Estimates from a network trained on simulations (not simulated directly).

At the ML-r2SCAN+rVV10 level, Ag(001) on MgCO3(10−14) (calcite structure) (remark: this method failed a lab check) shows a work of separation of 0.45 J m-2.
According to ML-r2SCAN+rVV10, the interface between Co (0001) and B-ended TaB2 (0001) (aluminium diboride type) (remark: this method failed a lab check) has a work of separation of 4.07 J m-2.
According to ML-r2SCAN+rVV10, the interface between La (001) and Ta-ended TaB2 (0001) (aluminium diboride type) (remark: this method failed a lab check) has a work of separation of 2.96 J m-2.
At the ML-r2SCAN+rVV10 level, the interface between Co (0001) and GaN (11−20) (wurtzite type) (remark: this method failed a lab check) shows a work of separation of 2.18 J m-2.
According to ML-r2SCAN+rVV10, the interface between Ir (001) and Ga-ended Ti2GaC (0001) (211 MAX type) (remark: this method failed a lab check) has a work of separation of 5.07 J m-2.
According to ML-r2SCAN+rVV10, the interface between RuAl (110) and LiTaO3 (11−20) (lithium niobate type) (remark: this method failed a lab check) has a work of separation of 1.64 J m-2.
According to ML-r2SCAN+rVV10, In(101) on LiF(001) (rock salt structure) (remark: this method failed a lab check) has a work of separation of 0.26 J m-2.
According to ML-r2SCAN+rVV10, the interface between Co (0001) and Ti-ended Ti2GaC (0001) (211 MAX type) (remark: this method failed a lab check) has a work of separation of 5.06 J m-2.
At the ML-r2SCAN+rVV10 level, the interface between Ga (010) and Mo-ended Mo3Si (001) (A15 type) (remark: this method failed a lab check) shows a work of separation of 2.94 J m-2.
According to ML-r2SCAN+rVV10, the interface between Pd (111) and IrSi (010) (MnP type) (remark: this method failed a lab check) has a work of separation of 4.09 J m-2.
At the ML-r2SCAN+rVV10 level, the interface between NiAl (110) and Pt2Si (100) (ThH2 type) (remark: this method failed a lab check) shows a work of separation of 3.19 J m-2.
At the ML-r2SCAN+rVV10 level, the interface between Pb (001) and B-ended MoB2 (0001) (rhombohedral MoB2 type) (remark: this method failed a lab check) shows a work of separation of 1.42 J m-2.